ML estimates for real and hypothetical materials:

ML-r2SCAN+rVV10 run on Li2SnSe3 in Cmc21 finished: cohesive energy including spin-orbit coupling = 3.32 eV/atom
ML-r2SCAN meta-GGA run on orthorhombic Ru₂Zr in Cmcm finished: cohesive energy including spin-orbit coupling = 6.37 eV/atom
ML-r2SCAN+rVV10 run on monoclinic Bi₉AgCu₂Rb₆Fr₃ in C2 finished: cohesive energy including spin-orbit coupling = 2.13 eV/atom
ML-r2SCAN meta-GGA run on HfTiSn5Pd5 in P4mm finished: cohesive energy including spin-orbit coupling = 4.35 eV/atom
ML-r2SCAN meta-GGA run on trigonal TiNaRbF₆ in P312 finished: cohesive energy including spin-orbit coupling = 4.76 eV/atom
ML-r2SCAN+rVV10 run on CaSnGe in Cmcm finished: cohesive energy including spin-orbit coupling = 3.62 eV/atom
ML-r2SCAN meta-GGA run on NiAgY2 in P-3m1 finished: cohesive energy including spin-orbit coupling = 4.28 eV/atom
ML-r2SCAN meta-GGA run on trigonal ZnAgF₆ in P3̄1c finished: cohesive energy including spin-orbit coupling = 2.83 eV/atom
ML-r2SCAN meta-GGA run on tetragonal In₄IrTh₅ in P4/mmm finished: cohesive energy including spin-orbit coupling = 4.84 eV/atom
ML-r2SCAN meta-GGA run on hexagonal Ga₄PtRhSc₂ in P6₃/mmc finished: cohesive energy including spin-orbit coupling = 4.57 eV/atom
ML-r2SCAN meta-GGA run on trigonal Tc₂Sn₂NbPt₃ in P3m1 finished: cohesive energy including spin-orbit coupling = 5.35 eV/atom
ML-r2SCAN meta-GGA run on monoclinic AgCuY₂ in P2₁/m finished: cohesive energy including spin-orbit coupling = 4.01 eV/atom
ML-r2SCAN+rVV10 run on hexagonal Sc₆Sb₃Mo₃S₁₄ in P6₃/mmc finished: cohesive energy including spin-orbit coupling = 5.06 eV/atom
ML-r2SCAN+rVV10 run on In2SiTe5 in C2 finished: cohesive energy including spin-orbit coupling = 2.87 eV/atom
ML-r2SCAN meta-GGA run on Ca2Zn2GaAgAu4 in R-3m finished: cohesive energy including spin-orbit coupling = 3.19 eV/atom
ML-r2SCAN+rVV10 run on triclinic Ba₂₄As₈Rh₄I₉Cl₃ in P1̄ finished: cohesive energy including spin-orbit coupling = 3.95 eV/atom